Estimated by a model fitted to DFT

monoclinic HfO2 in P21/c, Nb on Hf's site next to Si on O's site / ML-HSE06 (remark: shallow levels aren't counted) / transition level below conduction band (+3/+1): 3.08 eV
bixbyite In2O3 in Ia-3, K_i-Cr_i / surrogate HSE06 (remark: shallow levels aren't counted) / transition level below conduction band (+2/+1): 0.46 eV
monoclinic HfO4Zr in Pc, V_Zr-V_Zr, atomically ordered alloy / ML-estimated HSE06 (remark: shallow levels aren't counted) / transition level below conduction band (-1/-2): 4.01 eV
cubic Y2O3 in Ia-3, Ca on Y's site next to Na on Y's site / ML-HSE06 (remark: shallow levels aren't counted) / transition level below conduction band (-1/-2): 4.15 eV
theta-Al2O3, Fe_i-Ag_Al / estimated HSE06 (remark: shallow levels aren't counted) / transition level below conduction band (+1/0): 4.9 eV
cubic CdTe, Zr_Cd-Mo_Cd / ML-predicted HSE06 (remark: shallow levels aren't counted) / transition level below conduction band (+3/+2): 1.32 eV
3C-CSi in F-43m, V_C-Sc_C / ML-HSE06 (remark: shallow levels aren't counted) / transition level below conduction band (0/-1): 0.18 eV
Cu2O in Pn-3m, F on O's site next to interstitial Fe / estimated HSE06 (remark: shallow levels aren't counted) / transition level below conduction band (+1/0): 0.85 eV
zinc-blende GaP, Li_i-Si_Ga / ML-predicted HSE06 (remark: shallow levels aren't counted) / transition level below conduction band (+2/0): 0.13 eV
BN in F-43m, Zn on B's site next to interstitial Cu / ML-HSE06 (remark: shallow levels aren't counted) / transition level below conduction band (+1/0): 3.73 eV